Estimated by a model fitted to DFT

Calculations on tetragonal BaNb$_{7}$O$_{9}$(001) deposited on cubic CoSi(100) with estimated r2SCAN+rVV10 yield a work of separation of 2 J/m².
With estimated r2SCAN+rVV10, we obtain for tetragonal PdS(001) deposited on trigonal CaMg$_{2}$N$_{2}$(0001) a work of separation of 1.4 J/m².
Calculations on the Ni$_{2}$B(112)–Bi(0001) interface with estimated r2SCAN+rVV10 (remark: this method has passed no lab check, and failed one on pairs that react) yield a work of separation of 1.9 J/m².
Calculations on cubic RbI(110) deposited on tetragonal Ba$_{2}$HfS$_{4}$(110) with estimated r2SCAN+rVV10 yield a work of separation of 0.3 J/m².
With estimated r2SCAN+rVV10, we obtain for tetragonal Ca$_{2}$ZnN$_{2}$(001) deposited on sulvanite-type Cu$_{3}$VSe$_{4}$(100) a work of separation of 1.1 J/m².
Calculations on R-3m BaNiF6(10-10) on Cmcm CaSO4(010) with estimated r2SCAN+rVV10 yield a work of separation of 0.6 J/m².
With estimated r2SCAN+rVV10, we obtain for Fm-3m BaSe(100) on Fm-3m ZrO2(111) a work of separation of 0.5 J/m².
With estimated r2SCAN+rVV10, we obtain for α-W(110) deposited on cubic LaSb(100) a work of separation of 2.3 J/m².
Calculations on hexagonal SrAgP(10$\bar{1}$0) deposited on B1 MgO(100) with estimated r2SCAN+rVV10 yield a work of separation of 0.5 J/m².
With estimated r2SCAN+rVV10, we obtain for tetragonal Y$_{2}$BiO$_{2}$(001) deposited on monoclinic Pd$_{7}$Se$_{2}$(001) a work of separation of 3.2 J/m².
With estimated r2SCAN+rVV10, we obtain for the HfN(001)–CuAu(101) interface (remark: this method has passed no lab check, and failed one on pairs that react) a work of separation of 2.7 J/m².
Calculations on cubic YbHg(100) deposited on cubic BaF$_{2}$(110) with estimated r2SCAN+rVV10 (remark: this method failed a lab check: work of separation) yield a work of separation of 0.8 J/m².